Estimated by a model fitted to DFT

surrogate HSE06 run on β-Ga2O3, nearest-neighbour configuration of Mo occupying one Ga site and the Sc-on-Ga substitution finished: association energy for Mo_Ga(0) + Sc_Ga(0) → Mo_Ga–Sc_Ga(0) = 0.05 eV
ML-estimated HSE06 run on bulk 2H-WS2, single Y atom replacing W adjacent to the Ge-on-W substitution finished: binding energy with pair and constituents neutral = 0.57 eV
ML-predicted HSE06 run on cuprite Cu2O, nearest-neighbor pair of Ti in place of one Cu atom and Mo replacing a Cu atom finished: binding energy (positive if they attract) (Mo_Cu(+1) + Ti_Cu(+1) → Mo_Cu–Ti_Cu(+2)) = -0.41 eV
ML-estimated HSE06 run on HfO2 (space group Pca21), 1NN complex of a single Cr interstitial with Si at a site normally held by Hf finished: binding energy for all-neutral constituents = 1.27 eV
estimated r2SCAN run on In2O3, interstitial Se atom in charge state +2, bixbyite finished: rate-limiting migration barrier = 1.34 eV
surrogate hybrid DFT (HSE06) run on c-Si, substitutional vanadium impurity complexed with an interstitial Be atom finished: binding energy of the complex (vanadium_Si (q = 0) + Be_i (q = 0) ⇌ (vanadium_Si–Be_i) (q = 0), positive means attraction) = 0.81 eV
ML-HSE06 run on zinc-blende SiGe, extra Be atom between lattice sites as a nearest neighbour of a single H atom replacing Si, an ordered alloy (remark: shallow levels aren't counted) finished: ε(0/-1) referenced to the valence band edge = 0.18 eV
ML-estimated HSE06 run on zinc-blende GaAs (space group F-43m), B_Ga-Fe_Ga pair finished: binding energy when E_F lies at mid-gap = 0.02 eV